| Crystal | Symmetry | Case | Functional | Remark | Result |
|---|---|---|---|---|---|
| calcium nitride fluoride | Fd-3m | Li at the Ca position (LiCa) | ML-HSE06 hybrid DFT | further charges may be stable | (-/0) charge transition level above the VBM 0.69 eV |
| SrZrO3/BixY1−xLuO3 (x = 0.5) interface, pseudomorphic on KTaO3(001) | - | - | an ML model of a dielectric-dependent hybrid+SOC | this method failed a lab check | electron barrier from SrZrO3 into Bi0.5Y0.5LuO3 -0.11 eV |
| scandium niobate | C2/m | - | ML-r2SCAN+U | without LO-TO splitting | highest phonon wavenumber at q = 0 (without LO–TO splitting) 887 cm^-1 |
| Ga1 Sr4 Zn2 | R-3m | (0001) slab | ML-r2SCAN meta-GGA | - | work function Φ 2.47 eV |
| Ba4 N16 Nb7 Np1 | Cmcm | - | ML-r2SCAN meta-GGA | - | effective mass of holes 5.5 m_0 |
| CaAg (001) deposited on MgSe (100) | - | - | ML-r2SCAN+rVV10 | this method failed a lab check | work of separation W_sep 0.78 J/m2 |
| Ag1 Au1 Hf1 | I4mm | - | ML-r2SCAN meta-GGA | - | estimated bandgap 0.00 eV |
| a-Ti15Sn2Se83 | - | - | ML-r2SCAN with HSE06's shift | a learned potential made the glass; this method failed a lab check | estimated optical gap E_opt from Tauc extrapolation 1.38 eV |
| Au9 Ge2 In3 | Immm | - | ML-r2SCAN meta-GGA | - | ΔEf -0.04 eV/atom |
| amorphous Mg68Al28Y4 oxynitride with 55% N | - | - | ML-r2SCAN+rVV10 | a learned potential made the glass | density ρ 2.99 g/cm^3 |
| Hf1 Pt9 Zr2 | P4/mmm | - | ML-r2SCAN meta-GGA | - | plasma energy 2.00 eV |
| BL MgMoTeO6 | - | - | ML-r2SCAN+rVV10 | this method failed a lab check | ideal work of separation 0.513 J/m2 |
| Ba4Nb2TeO12 | R3m | - | ML-r2SCAN meta-GGA | - | ΔEf -2.82 eV/atom |
| Al2 Bi1 Cu1 S5 | Pnma | - | ML-r2SCAN meta-GGA | - | clamped-ion dielectric permittivity ε(∞) 7.03 |
| yttrium(III) selenide | Fddd | N at the Se position (NSe), under the most favorable growth conditions for the defect | ML-r2SCAN+rVV10 with HSE06 band edges | further charges may be stable | defect formation energy E^f for a mid-gap Fermi level 1.58 eV |
| Ca1 Ga1 Li1 | P-6m2 | - | ML-PBEsol+SOC | - | room-temperature resistivity 35.2 μΩ·cm |